Every entry in this file is a machine-learned estimate of what the listed functional would return, not a calculated or measured result. Some random noise has been added.

Within the surrogate HSE06 approximation, the binding energy (energy released when two neutral defects form a neutral pair) for a defect pair in SiGe, ordered as zinc blende (the real alloy is random) with Ga substituting for Si next to a single Al interstitial takes the value 1.25 eV.
With the surrogate HSE06 functional, the total association energy (energy released when the vacancy and all dopants come together, all species neutral) for a vacancy whose nearest neighbours include three Sn and one Mg in silicon works out to 4.5 eV.
The surrogate HSE06 result for the neutral complex binding energy of an extra Mn atom between lattice sites taken up by the Si vacancy in silicon is about 3.42 eV.
Surrogate HSE06 | the defect in Ge (Fd-3m) made by adding one Pd atom in an interstitial position to the dopant-decorated vacancy P2V (remark: all defects neutral) | incremental interstitial binding energy | about 3.46 eV
With surrogate HSE06, the trap binding energy (last interstitial only, all species neutral, positive if trapped) for the complex formed when a single W interstitial joins a vacancy decorated with three As on adjacent substitutional sites in silicon is about 2.33 eV.
For Ru at an interstitial site held at a complex of one vacancy and three N on adjoining lattice sites in Ge (remark: all defects neutral), we find the surrogate HSE06 stepwise interstitial binding energy to be 1.5 eV.
Note that the surrogate HSE06 binding energy (separated minus paired, all defects neutral) for the Ni_i defect directly beside the Na_Ge substitutional defect in Ge is 3.0 eV.
This section concerns an interstitial N atom and Co at an interstitial site on neighbouring sites in SiGe (F-43m), whose neutral-pair binding energy (positive when the pair is more stable than its separate neutral parts) in surrogate HSE06 is about 1.8 eV.
Turning to SiGe (F-43m) containing the Li interstitial and one Pt atom in place of a host Si atom as nearest neighbours, the surrogate HSE06 complex binding energy (sum of the two neutral formation energies minus that of the neutral pair) amounts to 1.3 eV.
